Surrogate-model predictions for materials that may not exist (not calculations)

- CaO$_{8}$Sr$_{2}$Ta$_{2}$ in R$\bar{3}$m, (0001)-oriented surface, from the bulk band edges: ML-r2SCAN electron affinity -0.27 eV
- Hf$_{2}$NiO$_{5}$ in Cmcm, (100)-oriented surface, from the bulk band edges: ML-HSE06 electron affinity 1.79 eV
- Sc2MoF8 in C2/m, (110) surface, from the bulk band edges: ML-HSE06 electron affinity 2.55 eV
- AsBaInO$_{5}$ in P3$_{1}$21, (10$\bar{1}$0)-oriented surface, from the bulk band edges: ML-HSE06 electron affinity 3.63 eV
- IrO$_{6}$Sr$_{3}$ in P1, (20$\bar{1}$)-oriented surface, from the bulk band edges: ML-HSE06 electron affinity 3.19 eV
- K$_{3}$O$_{11}$P$_{3}$Th in P$\bar{1}$, (100)-oriented surface, from the bulk band edges: ML-r2SCAN electron affinity 0.14 eV
- CrSbS3 in Pnma, (101) surface, from the bulk band edges: ML-HSE06 electron affinity 3.93 eV
- HfO$_{12}$Sr$_{4}$Zr$_{3}$ in I4mm, (110)-oriented surface, from the bulk band edges: ML-HSE06 electron affinity 1.58 eV
- CsSmTe$_{2}$ in R$\bar{3}$m, (10$\bar{1}$1)-oriented surface, from the bulk band edges: ML-HSE06 (remark: 4f levels left out) electron affinity 2.44 eV
- O$_{7}$Sc$_{4}$Sr in C2/c, (100)-oriented surface, from the bulk band edges: ML-r2SCAN electron affinity 0.86 eV
- LaO$_{6}$SbTi in P$\bar{3}$1c, (2$\bar{1}$$\bar{1}$6)-oriented surface, from the bulk band edges: ML-HSE06 electron affinity 3.48 eV
- C13H17NO2S in P-1, (001) surface, from the bulk band edges: ML-r2SCAN electron affinity 2.10 eV
- cesium pentaborate in P4/n, (001)-oriented surface, from the bulk band edges: ML-r2SCAN electron affinity -0.53 eV
- ClHfO$_{3}$Tm in Pnma, (101)-oriented surface, from the bulk band edges: ML-HSE06 (remark: 4f levels left out) electron affinity 1.94 eV
- CaGeSr in Pnma, (101)-oriented surface, from the bulk band edges: ML-r2SCAN electron affinity 2.17 eV
- AgAuO$_{6}$Sr$_{4}$ in Cmcm, (100)-oriented surface, from the bulk band edges: ML-r2SCAN electron affinity 0.94 eV